At the ML-r²SCAN level, copper indium gallium selenide (Cu4In3GaSe8) (space group No. 1) shows a hole polaron binding energy of 8.3 meV.

At the ML-r²SCAN level, bismuth oxide (BiO2) (space group No. 88) shows a hole polaron binding energy of 162 meV.

At the ML-r²SCAN level, In2 Se1 Si1 (space group No. 122) shows a hole polaron binding energy of 9.9 meV.

According to ML-r²SCAN, As1 P1 Si1 Zn1 (space group No. 24) has a hole polaron binding energy of 6.6 meV.

At the ML-r²SCAN level, Sc2SiO4S (space group Pbcm) shows a hole polaron binding energy of 198 meV.

According to ML-r²SCAN, calcium mercury zinc sulfide (CaHgZn2S4) (space group No. 121) has a hole polaron binding energy of 63 meV.

At the ML-r²SCAN level, C11H18INO (space group No. 2) shows a hole polaron binding energy of 184 meV.

According to ML-r²SCAN, ScNbO4 (space group C2/m) has a hole polaron binding energy of 404 meV.

At the ML-r²SCAN level, bismuth gold scandium oxide (BiAu3Sc4O12) (space group No. 204) shows a hole polaron binding energy of 162 meV.

According to ML-r²SCAN, O7 Sb1 Y3 (space group No. 63) has a hole polaron binding energy of 269 meV.

According to ML-r²SCAN+U, zinc nickel oxide (Zn2Ni3O8) (space group No. 12) has a hole polaron binding energy of 67 meV.

According to ML-r²SCAN+rVV10 and r²SCAN, Br3 O1 Ta1 (space group No. 113) has a hole polaron binding energy of 134 meV.

At the ML-r²SCAN+rVV10 and r²SCAN level, ordered MgTe0.75Se0.25 (space group No. 25) shows a hole polaron binding energy of 44 meV.

At the ML-r²SCAN level, ordered Cd0.25Mg0.75O (space group No. 156) shows a hole polaron binding energy of 303 meV.

At the ML-r²SCAN level, Al2 Cd1 Mg1 S3 Sn1 (space group No. 115) shows a hole polaron binding energy of 32 meV.

At the ML-r²SCAN level, ordered ZnSe0.5S0.5 (space group No. 115) shows a hole polaron binding energy of 33 meV.

At the ML-r²SCAN level, Cu16Sb2Si7Se23 (space group P1) shows a hole polaron binding energy of 8.6 meV.

According to ML-r²SCAN, BeS (space group F-43m) has a hole polaron binding energy of 65 meV.

According to ML-r²SCAN, As8 Se3 Si6 (space group No. 2) has a hole polaron binding energy of 8.4 meV.

According to ML-r²SCAN, Hf(C2O4)(OH)2 (space group No. 15) has a hole polaron binding energy of 351 meV.

According to ML-r²SCAN+rVV10 and r²SCAN, S1 Te2 Zn3 (space group No. 9) has a hole polaron binding energy of 18.3 meV.

At the ML-r²SCAN level, Al12Ge3Mo2S3O24 (space group C2/m) shows a hole polaron binding energy of 333 meV.

According to ML-r²SCAN+rVV10 and r²SCAN, B1 S4 Sb1 Sn1 (space group No. 4) has a hole polaron binding energy of 57 meV.

According to ML-r²SCAN+rVV10 and r²SCAN, barium strontium manganese sulfide (BaSrMn2S4) (space group No. 74) has a hole polaron binding energy of 89 meV.